# Learned estimates of DFT results for real and hypothetical materials

Within ML-DFT (r2SCAN), orthorhombic Hf2N4Ti (Cmcm, No. 63) is found to have a zero-point energy of 69.7 meV per atom.
monoclinic Hf6N3O4Te2Zr12 (P2/m, No. 10) was studied in ML-DFT (r2SCAN), where its zero-point energy equals 41.2 meV per atom.
Within ML-r2SCAN+U+rVV10, tetragonal Na2NiO2 (I4/mmm, No. 139) is found to have a zero-point energy of 52.8 meV per atom.
Within ML-r2SCAN+rVV10, tetragonal Ag4Te4Ti (I-42m, No. 121) is found to have a zero-point energy of 20.9 meV per atom.
Within ML-DFT (r2SCAN), Cs4Li3CuSe2S2 (P-4m2) is found to have a zero-point energy of 27.7 meV per atom.
Within ML-DFT (r2SCAN), hexagonal V3S4 (trivanadium tetrasulfide) (P6_3/m, No. 176) is found to have a zero-point energy of 46.3 meV per atom.
monoclinic AgBr12Ce4Cl4Sr3 (Pm, No. 6) was studied in ML-r2SCAN+U, where its zero-point energy equals 19.1 meV per atom.
tetragonal MgSnN2 (magnesium tin nitride) (I-42d, No. 122) was studied in ML-DFT (r2SCAN), where its zero-point energy equals 73.4 meV per atom.
monoclinic PaS2 (C2/m, No. 12) was studied in ML-r2SCAN+rVV10, where its zero-point energy equals 34.0 meV per atom.
Within ML-DFT (r2SCAN), tetragonal Ca2Ge2Sb (P4/mbm, No. 127) is found to have a zero-point energy of 24.7 meV per atom.
rhombohedral ordered Rb0.5Na0.5ClO4 (R-3m, No. 166) was studied in ML-DFT (r2SCAN), where its zero-point energy equals 84 meV per atom.
Hf2N2O (P-3m1) was studied in ML-DFT (r2SCAN), where its zero-point energy equals 68.9 meV per atom.
orthorhombic CaLuO8Pd2 (Fdd2, No. 43) was studied in ML-r2SCAN+U, where its zero-point energy equals 66.0 meV per atom.
Within ML-DFT (r2SCAN), monoclinic CuLi3Na2O4 (C2/m, No. 12) is found to have a zero-point energy of 68.6 meV per atom.
monoclinic ordered CdSn0.5Ge0.5P2 (P2_1/c, No. 14) was studied in ML-DFT (r2SCAN), where its zero-point energy equals 38.8 meV per atom.
Within ML-r2SCAN+U, monoclinic CeClH2La4O8 (Cc, No. 9) is found to have a zero-point energy of 77 meV per atom.